Estimated by a model fitted to DFT

According to surrogate hybrid DFT (HSE06), a complex of a chlorine interstitial defect and a beryllium interstitial defect (Cl_{i}–Be_{i}) in anatase titanium dioxide (No. 141) has a pairing energy for (Be_{i}–Cl_{i})³⁺ formed from Be_{i}²⁺ + Cl_{i}⁺ (energy released on pairing) of 0.01 eV.